# Approximate values from a learned model for known or invented materials

[ML-r2SCAN+U] VTa₂O₆ in P4₂/mnm: mean linear CTE at 300 K = 4.0 10⁻⁶/K
[ML-r2SCAN] KAsSeO₆ in P312: static dielectric constant ε_0 = 7.2
[ML-r2SCAN] Ba4Y2CdTe2O6 in P63mc: mean linear CTE at 300 K = 11.9 10⁻⁶/K
[ML-HSE06] half-Heusler BiNiHo (remark: 4f levels left out): estimated band gap = 0.31 eV
[ML-r2SCAN+U+rVV10] Mn(H₂PO₄)₂·2H₂O in P2₁/c: hole mass = 22.2 m₀
[ML-r2SCAN+rVV10] cubic KMgF₃(100) on palmierite-type Ba₃V₂O₈(011̄2) (remark: this method failed a lab check): interfacial work of separation = 0.83 J/m^2
[ML-r2SCAN+rVV10 with HSE06 band edges] cubic Y₂O₃(110)/trigonal MgI₂(011̄1) heterojunction: valence band offset of the film with respect to the substrate = -0.89 eV
[ML-LDA] Ga₂RuV₅ in P4̄m2: estimated band gap = 0.00 eV
[ML-r2SCAN] Ti₃Nd₄O₁₂ in R3: conduction-band effective mass = 4.4 m₀
[ML-r2SCAN+rVV10] rhombohedral RbHoSe₂(101̄4) on monoclinic Te₂O₅(001) (remark: this method failed a lab check): interfacial work of separation = 0.75 J/m^2
[ML-HSE06+SOC] CdSe₁₋ₓTeₓ (x = 0.625)/CdTe heterostructure, coherently strained to (110)-oriented CdTe (remark: this method failed a lab check): conduction band offset of the second layer with respect to the first layer = 0.42 eV
[ML-r2SCAN+rVV10 with HSE06 band edges] SrMoO₄(112) with a Pb(001) overlayer: Schottky barrier height for electrons = 0.93 eV
[ML-r2SCAN] Al₄GaAs₅ in Imm2, (100) face, from the bulk band edges: VBM depth below vacuum = 5.53 eV
[ML-r2SCAN] LaMgSi₂Al in I4̄m2: Drude plasma frequency = 3.39 eV
[ML-HSE06+SOC] Zn₀.₉₃₇₅Mg₀.₀₆₂₅S₀.₆₈₇₅Te₀.₃₁₂₅/Ge heterostructure, coherently strained to (110)-oriented AlAs₀.₈₇₅Sb₀.₁₂₅ (remark: this method failed a lab check): valence band offset of the first layer with respect to the second layer = -1.26 eV
[ML-HSE06+SOC] AlₓGa₁₋ₓN (x = 0.5)/InₓAl₁₋ₓN (x = 0.1875) heterostructure, coherently strained to (0001)-oriented GaN (remark: this method failed a lab check): conduction band offset of the second layer with respect to the first layer = -0.28 eV
[ML-HSE06] LaYFeVO6 in P21, (001) surface, from the bulk band edges: VBM depth below vacuum = 4.25 eV
[ML-r2SCAN] amorphous Ni₀.₃₅W₀.₃₃Cr₀.₂₅Ta₀.₀₇ (remark: a learned potential made the glass): mass density (ρ) = 13.30 g/cm3
[ML-r2SCAN] K₂Ba₂S₃O₁₂ in P2₁3: conduction-band effective mass = 0.55 m₀
[ML-HSE06] Zn13Ga2O16 in R-3m, (10-17) surface, from the bulk band edges: VBM depth below vacuum = 6.50 eV
[ML-r2SCAN+rVV10] amorphous Ge₀.₃₃Se₀.₄₅S₀.₂₂ (remark: a learned potential made the glass): formation energy relative to the pure elements = -0.22 eV atom⁻¹
[ML-r2SCAN] Au₃AlSi₈ in Pm3̄m, neutral vacancy on the aluminum sublattice (V_Al), Al-rich: formation enthalpy = 1.09 eV
[ML-r2SCAN] Li2Ti2BiIrSi2 in Pca21: conduction-band effective mass = 1.12 m₀
[ML-r2SCAN, quasi-harmonic to first order] B12Se15N2 in R32: direction-averaged linear expansion coefficient α_L(300 K) computed with the r2SCAN functional = 9.2 10⁻⁶/K